trigonal Ni$_2$ThCaP$_2$ (P-3m1); ML-r²SCAN; formation energy from the elements -1.2 eV/atom